Estimated by a model fitted to DFT

R3̄m LiCoO₂(101̄4)/Pm3̄m LaAlO₃(110) / estimated r2SCAN+rVV10 / work of separation per unit area 1.09 J m⁻²
Pm3̄n Mo₃Si(100)/I4/mcm Co₂B(110) / estimated r2SCAN+rVV10 / work of separation per unit area 5.14 J m⁻²
Pm-3m TiRu(110) on P63/mmc V2AlC(0001) / estimated r2SCAN+rVV10 / work of separation per unit area 5.47 J m⁻²
Pmmn Cu₃Al(021)/P3̄m1 ZrTe₂(0001) / estimated r2SCAN+rVV10 / work of separation per unit area 0.8 J m⁻²
P-6m2 ZrTe(10-10) on P-4m2 Si3Ge(110) [diamond structure (100)] / estimated r2SCAN+rVV10 (remark: this method failed a lab check: work of separation) / work of separation per unit area 0.84 J m⁻²
Cr(110) on NaTaO3(120) (orthorhombic perovskite structure) / estimated r2SCAN+rVV10 (remark: this method failed a lab check: a work of adhesion's change between two substrates) / interface separation energy 1.49 J m⁻²
P3̄1m CdAs₂O₆(101̄1)/Pna2₁ MgSiN₂(120) / estimated r2SCAN+rVV10 / work of separation per unit area 1.89 J m⁻²
I4/m Nb₂₁S₈(110)/P6₃/mmc Cr₂AlC(0001) / estimated r2SCAN+rVV10 / work of separation per unit area 4.39 J m⁻²
Pm-3m ScPt3(111) on P6/mmm ScB2(0001) / estimated r2SCAN+rVV10 / work of separation per unit area 4.98 J m⁻²
C2/c Cu₆Sn₅(110)/P6/mmm YSi₂(101̄1) / estimated r2SCAN+rVV10 / work of separation per unit area 1.65 J m⁻²
Cmcm YBO₃(100)/P2₁/m HfS₃(001) / estimated r2SCAN+rVV10 / work of separation per unit area 0.46 J m⁻²
Mo(110)/CaCO₃(101̄4) (calcite structure) / estimated r2SCAN+rVV10 (remark: this method failed a lab check: a work of adhesion's change between two substrates) / interface separation energy 0.99 J m⁻²